Approximate values: calculated results with some random noise added.

This section concerns substitutional Be on the Al or Ga site at the Al0.5Ga0.5As/GaAs(001) heterointerface (at a coverage of 1.56 × 10¹⁴ atoms cm⁻²), whose energy to transfer the dopant from the GaAs interior to the interface in approximate r²SCAN is about -0.1 eV.
Method: approximate r²SCAN; property: energy to transfer the dopant from the GaAs interior to the interface; structure: N replacing As at the interface between In0.25Ga0.75As and the GaAs(001) substrate (at a coverage of 1.56 × 10¹⁴ atoms cm⁻²); value: about -0.2 eV.
The approximate r²SCAN number for the energy to transfer the dopant from the Al0.25Ga0.75N interior to the interface of substitutional Sc on the Al or Ga site at the Al0.25Ga0.75N/GaN(0001) heterointerface (at a coverage of 2.85 × 10¹⁴ atoms cm⁻²) is about 0.10 eV.
Approximate r²SCAN predicts the E_seg (from bulk Si) for Li (interstitial) at the boundary between the Si0.75Ge0.25 layer and the underlying Si(110) (at a coverage of 0.6 × 10¹⁴ atoms cm⁻²) (remark: the alloy is an ordered stand-in) to be about -0.1 eV.
Applied to Be in place of Al or Ga at the interface of Al0.5Ga0.5As on GaAs(001) (1.56×10¹⁴ per cm²), approximate HSE06 gives the energy to transfer the dopant from the GaAs interior to the interface as 0.0 eV.
For substitutional Ge on the Ga or In site at the In0.5Ga0.5P/GaAs(001) heterointerface (at a coverage of 1.56 × 10¹⁴ atoms cm⁻²), the energy to transfer the dopant from the In0.5Ga0.5P interior to the interface at the approximate r²SCAN level of theory is about -0.09 eV.
In the approximate r²SCAN description of Sn in place of Ga or In at the interface of In0.5Ga0.5As on InP(001) (0.72×10¹⁴ per cm²), the energy to transfer the dopant from the In0.5Ga0.5As interior to the interface is about 0.01 eV.
For a system consisting of substitutional Si on the Al or Ga site at the Al0.25Ga0.75N/GaN(0001) heterointerface (at a coverage of 2.85 × 10¹⁴ atoms cm⁻²), the approximate HSE06 energy to transfer the dopant from the Al0.25Ga0.75N interior to the interface is about 0.01 eV.
In the case of substitutional Zn on the Ga or In site at the In0.5Ga0.5As/InP(001) heterointerface (at a coverage of 1.43 × 10¹⁴ atoms cm⁻²), the energy to transfer the dopant from the InP interior to the interface from approximate r²SCAN is -0.3 eV.
Applied to substitutional Be on the Ga or In site at the In0.25Ga0.75N/GaN(0001) heterointerface (at a coverage of 2.85 × 10¹⁴ atoms cm⁻²), approximate r²SCAN gives the energy to transfer the dopant from the In0.25Ga0.75N interior to the interface as about 0.08 eV.
Entry for C in place of Ge or Si at the interface of Ge on Si(111) (1.95×10¹⁴ per cm²): approximate HSE06 E_seg (from bulk Si) = about 0.03 eV.
Approximate HSE06 | an interfacial Sn_Ge or Sn_Si defect in the Si0.75Ge0.25/Si(110) heterostructure (at a coverage of 1.19 × 10¹⁴ atoms cm⁻²) (remark: the alloy is an ordered stand-in) | E_seg (from bulk Si) | -0.04 eV
The short answer is that the approximate r²SCAN energy to transfer the dopant from the In0.25Ga0.75As interior to the interface for Bi replacing As at the interface between In0.25Ga0.75As and the GaAs(001) substrate (at a coverage of 1.56 × 10¹⁴ atoms cm⁻²) is about 0.0 eV.
For bismuth occupying germanium or silicon sites at the interface of silicon grown on (001)-oriented Si0.75Ge0.25 (at a coverage of 1.66 × 10¹⁴ atoms cm⁻²) (remark: the alloy is an ordered stand-in), the energy to transfer the dopant from the Si0.75Ge0.25 interior to the interface expected from approximate HSE06 is about 0.05 eV.
For the E_seg (from bulk Ge) of Mg substituting for Ge or Si at the interface between Si0.5Ge0.5 and the Ge(001) substrate (at a coverage of 0.78 × 10¹⁴ atoms cm⁻²) (remark: the alloy is an ordered stand-in), approximate r²SCAN yields about 0.11 eV.
